Predictions of a model fitted to DFT for materials that may not exist

When a (1 0 -1) slab of C2H9N4O5P in P-1 is calculated with ML-r²SCAN, the ionization potential is 6.44 eV. When the (110) surface of AgCuAlF6 in C2/c is calculated with ML-r²SCAN+U, the ionization potential is 7.00 eV. When the (001) surface of CuP15 in P-1 is calculated with ML-r²SCAN+rVV10, the ionization potential is 5.47 eV. We ran ML-r²SCAN on a (1 1 -1) slab of potassium trimolybdate (K2Mo3O10) in C2/c and found that its ionization potential is 7.23 eV. We ran ML-r²SCAN on a (0 0 1) slab of KLi2P in Pmmn and found that its ionization potential is 1.67 eV. When a (1 4 1) slab of Zn2BeTe2Se in Imm2 is calculated with ML-r²SCAN+rVV10, the ionization potential is 5.65 eV. When a (11-26) slab of Ba2Eu2MgTi3O12 in R-3m is calculated with ML-r²SCAN, the ionization potential is 5.09 eV. When a (0 1 0) slab of LiGaPt2N4 in Pc is calculated with ML-r²SCAN, the ionization potential is 4.70 eV. When a (10-10) slab of K4Mn2TeS3 in P3221 is calculated with ML-r²SCAN+rVV10, the ionization potential is 2.99 eV. When a (0 1 0) slab of cadmium zirconate (CdZrO3) in Pna21 is calculated with ML-r²SCAN, the ionization potential is 6.34 eV. We ran ML-r²SCAN+rVV10 on a (1 0 1) slab of Ba5Au2O8 in I4/mmm and found that its ionization potential is 4.12 eV. We ran ML-r²SCAN on the (001) surface of AgHg2GaSeBr3 in P-1 and found that its ionization potential is 6.14 eV. When a (1 1 -1) slab of Sc7AlO12 in C2/c is calculated with ML-r²SCAN, the ionization potential is 6.40 eV. We ran ML-r²SCAN+rVV10 on a (1 0 0) slab of BiSbSeS2 in Pnma and found that its ionization potential is 5.60 eV. When a (0001) slab of AlBiO3 in R-3 is calculated with ML-r²SCAN, the ionization potential is 4.80 eV. When a (3 1 -2) slab of samarium oxycarbonate (Sm2O2(CO3)) in C2/c is calculated with ML-r²SCAN (remark: 4f levels left out), the ionization potential is 6.08 eV. When a (0001) slab of Na2Hf(AuO3)2 in R-3m is calculated with ML-r²SCAN, the ionization potential is 4.12 eV. We ran ML-r²SCAN+U on the (0001) surface of MnReAsO7 in P-3 and found that its ionization potential is 7.90 eV. We ran ML-r²SCAN on the (010) surface of NaTbGe2O6 in P-1 (remark: 4f levels left out) and found that its ionization potential is 6.66 eV. When a (1 0 1) slab of Si2O3Te in P21 is calculated with ML-r²SCAN+U, the ionization potential is 5.88 eV. We ran ML-r²SCAN+rVV10 on the (100) surface of CaBeH4 in I41/amd and found that its ionization potential is 6.28 eV. We ran ML-r²SCAN+U on a (4 2 -1) slab of FrAlF4·2H2O in C2/c and found that its ionization potential is 7.52 eV. When the (110) surface of NaSi2P3 in Pbcn is calculated with ML-r²SCAN, the ionization potential is 4.58 eV. When a (0 1 1) slab of Ag(IO3)2·H2O in P21/c is calculated with ML-r²SCAN, the ionization potential is 6.70 eV. We ran ML-r²SCAN+D4 on the (10-10) surface of Zn4Ta2O9 in P-3c1 and found that its ionization potential is 6.51 eV. We ran ML-r²SCAN on the (131) surface of Ca2CdO3 in C2/m and found that its ionization potential is 4.51 eV. We ran ML-r²SCAN on a (1 0 -1) slab of ThHf2O6 in C2/m and found that its ionization potential is 6.65 eV. When a (1 1 1) slab of NaCl-type silver iodide is calculated with ML-r²SCAN, the ionization potential is 5.83 eV. When a (0 1 1) slab of Li3BiO3 in P-1 is calculated with ML-r²SCAN, the ionization potential is 4.94 eV. We ran ML-r²SCAN on a (1 0 1) slab of Zn2AsH2F3 in Pmmn and found that its ionization potential is 5.93 eV. We ran ML-r²SCAN+rVV10 on a (1 0 0) slab of magnesium gallium selenide (MgGa2Se4) in I-4 and found that its ionization potential is 6.12 eV. When a (0 0 1) slab of Ca4As2O in I4/mmm is calculated with ML-r²SCAN+rVV10, the ionization potential is 3.58 eV.